Properties predicted by machine learning.

Task: estimate the ML-r2SCAN+rVV10 result for BaSrTi2O6(110) [perovskite (100)] with a VP(10-10) overlayer (remark: this method failed a lab check).
Answer: separation work 0.90 J/m²

Task: estimate the ML-r2SCAN+rVV10 result for SrNb4O6(001) with a Sc3InN(100) overlayer (remark: this method failed a lab check).
Answer: separation work 2.50 J/m²

Task: estimate the ML-r2SCAN+rVV10 result for Bi2Te3(0001) with a cubic ZrO2(111) overlayer (remark: this method failed a lab check).
Answer: separation work 0.31 J/m²

Task: estimate the ML-r2SCAN+rVV10 result for RbTbS2(0001) with a rhombohedral MoS2(0001) overlayer (remark: this method failed a lab check).
Answer: separation work 0.29 J/m²

Q: What does ML-r2SCAN+rVV10 give for In2Se3(10-10) with a MnTiO3(01-12) overlayer (remark: this method failed a lab check)?
A: The separation work is 0.68 J/m².

Task: estimate the ML-r2SCAN+rVV10 result for MoB2(10-14) with a LaBr3(11-20) overlayer (remark: this method failed a lab check).
Answer: separation work 0.38 J/m²

Q: What does ML-r2SCAN+rVV10 give for PrN(100) with a KCl(110) overlayer (remark: this method failed a lab check)?
A: The separation work is 0.33 J/m².

Task: estimate the ML-r2SCAN+rVV10 result for MgAu(110) with a SrBiO3(011) overlayer (remark: this method failed a lab check).
Answer: separation work 2.08 J/m²